# Learned estimates of DFT results for materials that may not exist

We ran ML-RPBE on the (001) surface of Ni5MgS2 (space group I4/mmm) and found that its DFT-RPBE OH adsorption energy is 1.50 eV.
When a (110) slab of CoCuPt2 (space group P4/mmm) is calculated with ML-DFT-r2SCAN, the r²SCAN ΔE_ads(S) is -1.82 eV.
We ran ML-RPBE on a (010) slab of AlScTe3 (space group Cmc2_1) and found that its RPBE-calculated nitrogen adsorption energy ΔE_N* is 1.50 eV.
When a (110) slab of AgAlBa4 (space group P4/mmm) is calculated with ML-RPBE, the RPBE-calculated hydrogen adsorption energy ΔE_H* is -0.48 eV.
We ran ML-RPBE on a (001) slab of RhZn (space group P4/nmm) and found that its DFT-RPBE CO adsorption energy is -0.40 eV.
We ran ML-RPBE on the (110) surface of Na2ZnP2O7 (space group P42/mnm) and found that its RPBE-calculated oxygen adsorption energy ΔE_O* is 3.10 eV.
We ran ML-RPBE on the (123) surface of Pd8ZnAs2 (space group Immm) and found that its RPBE-calculated hydrogen adsorption energy ΔE_H* is -0.32 eV.
When a (10-10) slab of AsCu3 (space group P6_3cm) is calculated with an ML model of the study of adsorption in HSE06 (starting from r2SCAN's structures), the S adsorption energy (HSE06) is -0.61 eV.
We ran an ML model of the study of adsorption in HSE06 (starting from r2SCAN+rVV10's structures) on a (101) slab of GeMgP2 (space group I-42d) and found that its H adsorption energy (HSE06) is -0.39 eV.
When a (001) slab of BFeY (space group P4/nmm) is calculated with ML-RPBE, the RPBE-calculated hydrogen adsorption energy ΔE_H* is -0.63 eV.
When the (0001) surface of Cs2Pb(BO3)2 (space group R-3) is calculated with ML-DFT-r2SCAN, the H2O adsorption energy using the regularized-restored SCAN (r²SCAN) functional is -0.69 eV.
We ran an ML model of the study of adsorption in HSE06+D4 (starting from r2SCAN's structures) on the (110) surface of BeGaAsTe (space group Pna21) and found that its energy of adsorption of oxygen from D4-corrected HSE06 is 0.35 eV.
We ran ML-RPBE on a (001) slab of In2Pd (space group C2/m) and found that its RPBE-calculated hydrogen adsorption energy ΔE_H* is 0.26 eV.
When a (10-12) slab of Cr2ErGe2Mo4Si4 (space group P6/mmm) is calculated with ML-RPBE, the RPBE-calculated hydrogen adsorption energy ΔE_H* is -0.59 eV.
When the (110) surface of Si2GeSb3 (space group P-4m2) is calculated with ML-DFT-r2SCAN, the r²SCAN ΔE_ads(F) is -1.23 eV.
When a (001) slab of Mo2PdSn (space group Immm) is calculated with an ML model of the study of adsorption in HSE06 (starting from r2SCAN's structures), the N adsorption energy (HSE06) is -0.10 eV.
We ran ML-DFT-r2SCAN on a (210) slab of Fe3Pt3Zn2 (space group Pnma) and found that its r²SCAN ΔE_ads(H) is -0.60 eV.
When a (100) slab of Li2Pd (space group Fm-3m) is calculated with an ML model of the study of adsorption in HSE06 (starting from r2SCAN's structures), the H adsorption energy (HSE06) is -0.43 eV.
We ran ML-RPBE on a (20-1) slab of N3Sc2Ti2 (space group C2/m) and found that its DFT-RPBE CO adsorption energy is -2.30 eV.
We ran ML-RPBE on the (001) surface of NbPd6Zn (space group P4/mmm) and found that its RPBE-calculated oxygen adsorption energy ΔE_O* is 1.00 eV.
We ran an ML model of the study of adsorption in HSE06+D4 (starting from r2SCAN's structures) on a (101) slab of Mg6Pd5 (space group P2_12_12) and found that its energy of adsorption of oxygen from D4-corrected HSE06 is -1.03 eV.
When a (112) slab of AgCu21Mn7Sr3 (space group P4/mmm) is calculated with ML-RPBE, the DFT-RPBE CO adsorption energy is -1.06 eV.
We ran an ML model of the study of adsorption in HSE06+D4 (starting from r2SCAN's structures) on the (021) surface of PrTiH2 (space group Pmmn) and found that its energy of adsorption of hydrogen from D4-corrected HSE06 is -1.08 eV.
We ran ML-DFT-r2SCAN on a (211) slab of Ni2OTi4 (space group Fd-3m) and found that its r²SCAN ΔE_ads(S) is -3.85 eV.
When the (105) surface of VGe2 (space group I4/mmm) is calculated with ML-DFT-r2SCAN, the r²SCAN ΔE_ads(H) is -0.09 eV.
We ran an ML model of the study of adsorption in HSE06+D4 (starting from r2SCAN's structures) on a (10-10) slab of CNSnY3 (space group P-3m1) and found that its ΔE_ads(CO) at the HSE06-D4 level is -1.92 eV.
When a (103) slab of Cu2Ge2Hf (space group I4/mmm) is calculated with ML-DFT-r2SCAN, the NH3 adsorption energy using the regularized-restored SCAN (r²SCAN) functional is -1.15 eV.
When a (210) slab of BeO3Zr (space group Pnma) is calculated with ML-DFT-r2SCAN, the r²SCAN ΔE_ads(Cl) is 0.36 eV.
When a (001) slab of Ga7La22Nb7 (space group Pmmm) is calculated with ML-RPBE, the RPBE-calculated sulfur adsorption energy ΔE_S* is -3.49 eV.
When a (110) slab of IrO2Pb (space group Cmcm) is calculated with ML-RPBE, the RPBE-calculated hydrogen adsorption energy ΔE_H* is -0.23 eV.
When a (001) slab of Tc2Ti3Zn (space group P4/mmm) is calculated with an ML model of the study of adsorption in HSE06 (starting from r2SCAN's structures), the H adsorption energy (HSE06) is -0.86 eV.
When a (110) slab of Ga2N4SnZr (space group Pmn2_1) is calculated with an ML model of the study of adsorption in HSE06 (starting from r2SCAN+rVV10's structures), the O adsorption energy (HSE06) is 1.57 eV.